Compound & Symmetry & Case & Method & Remark & E(0/1-) - E$_{VBM}$ [eV] \\
\hline
tetragonal BVO$_{4}$ & #111 & O monovacancy & ML-r²SCAN with HSE06 band edges & further charges may be stable & 3.6 \\
triclinic Li$_{3}$CeGeTeAs$_{3}$ & #2 & As-on-Li antisite defect & ML-r²SCAN with HSE06 band edges & further charges may be stable & 0.9 \\
trigonal Lu$_{2}$Ge$_{2}$Se$_{5}$ & #164 & Lu monovacancy & ML-DD-RSH-CAM & further charges may be stable & 0.0 \\
orthorhombic cadmium zinc selenide CdZnSe$_{2}$ & #31 & Te dopant on a Se site & ML-r²SCAN+rVV10 with HSE06 band edges & further charges may be stable & 2.4 \\
monoclinic gallium titanium oxide Ga$_{4}$TiO$_{8}$ & #12 & Nb dopant on a Ti site & ML-DD-RSH-CAM & further charges may be stable & 5.4 \\
tetragonal silver indium aluminum selenide Ag$_{2}$InAlSe$_{4}$ & #82 & Se monovacancy & ML-HSE06 & further charges may be stable & 1.6 \\
Sr2Si5N8 & Pmn21 & N vacancy & ML-DD-RSH-CAM & further charges may be stable & 4.1 \\
cubic calcium hafnium oxide Ca$_{6}$HfO$_{8}$ & #225 & vanadium dopant on a Hf site & ML-HSE06 & further charges may be stable & 3.4 \\
tetragonal SrMg$_{3}$SiN$_{4}$ & #88 & Al dopant on a Si site & ML-r²SCAN with HSE06 band edges & further charges may be stable & 0.7 \\
monoclinic thallium mercury selenide Tl$_{2}$Hg$_{3}$Se$_{4}$ & #15 & Se-on-Tl antisite defect & ML-r²SCAN with HSE06 band edges & further charges may be stable & 0.8 \\
BePt2S3 & I-4m2 & Be vacancy & ML-r²SCAN with HSE06 band edges & further charges may be stable & 0.4 \\
trigonal copper scandium sulfide CuScS$_{2}$ & #156 & vanadium dopant on a Sc site & ML-HSE06 & further charges may be stable & 0.8 \\
monoclinic Hf$_{2}$ZrSnS$_{4}$O$_{4}$ & #12 & Hf monovacancy & ML-HSE06 & further charges may be stable & 1.0 \\
tetragonal copper(I) tetrathiomolybdate (Cu$_{2}$MoS$_{4}$) & #121 & Mo interstitial & ML-HSE06 & further charges may be stable & 1.8 \\
monoclinic Bi$_{2}$AsS$_{2}$ & #12 & N dopant on a S site & ML-r²SCAN+rVV10 with HSE06 band edges & further charges may be stable & 0.0 \\
monoclinic Dy$_{3}$NTe$_{3}$ & #14 & N interstitial & ML-r²SCAN with HSE06 band edges & further charges may be stable; 4f levels left out & 0.6 \\
ZnSnP2 & I-42d & Li on Zn's site & ML-r²SCAN with HSE06 band edges & further charges may be stable & 0.0 \\
Sr2InNbO6 & P41 & Fe on Sr's site & ML-r²SCAN with HSE06 band edges & further charges may be stable & 4.0 \\
trigonal Mg$_{2}$TeSe & #156 & Li dopant on a Mg site & ML-DD-RSH-CAM & further charges may be stable & 0.7 \\
orthorhombic boron trioxide (B$_{2}$O$_{3}$) & #36 & Be dopant on a B site & ML-r²SCAN with HSE06 band edges & further charges may be stable & 2.2 \\
PdSiTe3 & C2/m & Ge on Si's site & ML-HSE06 & further charges may be stable & 1.2 \\
monoclinic zinc pyrovanadate (Zn$_{2}$V$_{2}$O$_{7}$) & #15 & Br dopant on an O site & ML-r²SCAN with HSE06 band edges & further charges may be stable & 4.0 \\
monoclinic Cd$_{4}$Te$_{2}$SeS & #4 & Se monovacancy & ML-DD-RSH-CAM & further charges may be stable & 2.0 \\
La2SnS5 & Pbam & Sb on Sn's site & ML-HSE06 & further charges may be stable & 0.5 \\
rhombohedral calcium magnesium nickel sulfide Ca$_{2}$Mg$_{4}$NiS$_{7}$ & #166 & Ni monovacancy & ML-HSE06 & further charges may be stable & 0.8 \\
tetragonal DyAsS$_{4}$ & #142 & Bi dopant on a S site & ML-r²SCAN with HSE06 band edges & further charges may be stable; 4f levels left out & 1.7 \\
Mg2Mo3O8 & P63mc & Co on Mg's site & ML-DD-RSH-CAM & further charges may be stable & 3.4 \\
monoclinic Ag$_{2}$CdSiTe$_{2}$Se$_{2}$ & #5 & N dopant on a Te site & ML-DD-RSH-CAM & further charges may be stable & 0.1 \\
ferroelectric orthorhombic hafnia & - & Nb dopant on a Hf site & ML-PBE0 & further charges may be stable & 4.4 \\
orthorhombic Ag$_{2}$HgSiS$_{4}$ & #31 & Si-on-Hg antisite defect & ML-r²SCAN with HSE06 band edges & further charges may be stable & 1.7 \\
Cd2Ti3O8 & P4332 & Li on Cd's site & ML-DD-RSH-CAM & further charges may be stable & 1.7 \\
ScBO3 & R-3c & N on O's site & ML-r²SCAN with HSE06 band edges & further charges may be stable & 2.9 \\